Output of a DFT surrogate for materials that may not exist

Formula & Symmetry & System & Theory & Remark & Result \\
\hline
AlGaN2(000-1)/Rh2Si interface & - & - & ML-r2SCAN & - & areal energy density of the interface 2.15 J m⁻² \\
AsSn2(PO4)3 & #148 & - & ML-r2SCAN & - & K_0 79 GPa \\
P-3m1 PtS2(0001) on R-3m Bi2GeTe4(0001) & - & - & ML-r2SCAN+rVV10 with HSE06 band edges & - & valence-band edge of the film above that of the substrate -0.57 eV \\
YbPt2AuB & #99 & - & ML-r2SCAN & - & K_0 155 GPa \\
cubic GeTe(100)/tetragonal SnO2(100) stack, coincidence cell 3 & - & - & ML-r2SCAN+rVV10 with HSE06 band edges & - & valence-band edge of the film above that of the substrate 3.71 eV \\
Au(001)/SrHfO3(001) interface & - & - & ML-r2SCAN+rVV10 with HSE06 band edges & - & n-type Schottky barrier height 2.77 eV \\
U4Re3S4 & #139 & - & ML-PBEsol & - & K_0 149 GPa \\
LiNiSi & #115 & (111)-oriented surface & an ML model of the study of adsorption in HSE06 (starting from r2SCAN's structures) & - & HSE06 adsorption energy of S -1.67 eV \\
ZnReFe4 & F-43m & (111) surface & ML-r2SCAN & - & surface energy per unit area 2.29 J m⁻² \\
Hg5Ga2S8 & #119 & - & ML-r2SCAN+rVV10 & - & formation enthalpy -0.40 eV/atom \\
face-centered cubic Ag(100)/rhombohedral MnTiO3(0001) stack & - & - & ML-r2SCAN+rVV10 & this method failed a lab check & W_sep 1.00 J m⁻² \\
Cs6VIn3Bi4Te10 & #44 & (001)-oriented surface & ML-r2SCAN & - & surface energy per unit area 0.18 J m⁻² \\
In5Bi6 & #71 & - & ML-r2SCAN & - & K_0 41.9 GPa \\
RbKNaAs & #164 & As-site Si & ML-HSE06 & further charges may be stable & E(0/-1) - E_VBM 1.01 eV \\
La4Cu2Ag5 & #10 & (22-1)-oriented surface & ML-r2SCAN & - & surface energy per unit area 0.85 J m⁻² \\
perovskite Ti3AlN(100)/vacancy-ordered double perovskite Cs2ZrCl6(110) stack & - & - & ML-r2SCAN+rVV10 & this method failed a lab check & W_sep 0.54 J m⁻² \\
Ca6SiGeO2 & I41/a & Ca and Si on each other's sites, charge: 0 & ML-r2SCAN & - & swap energy ΔE_swap for two nearby atoms 6.63 eV \\
Li2VP & P63/mmc & (10-10) surface & ML-r2SCAN & - & adsorption energy of CO calculated with the r²SCAN functional -1.20 eV \\
Na(110) on PtCoO2(11−20) (delafossite structure) & - & - & ML-r2SCAN+rVV10 & this method failed a lab check & W_sep 2.00 J m⁻² \\
W in Al at 400 K & - & - & ML-r2SCAN & - & grain-boundary segregation free energy ΔG_seg -0.37 eV \\
RhSb on ZnO(0001) & - & - & ML-r2SCAN with HSE06 band edges & this method failed a lab check & n-type Schottky barrier height -0.39 eV \\
Mn7ZnTe7Se & #8 & - & ML-r2SCAN+rVV10 & - & valence-band hole effective mass 0.97 m0 \\
amorphous La84Ge9Ir7 oxide & - & - & ML-r2SCAN with HSE06's shift & a learned potential made the glass; this method failed a lab check & estimated Tauc bandgap E_g 4.08 eV \\
Sc2PtGe & #225 & (111)-oriented surface & ML-r2SCAN & - & surface energy per unit area 1.03 J m⁻² \\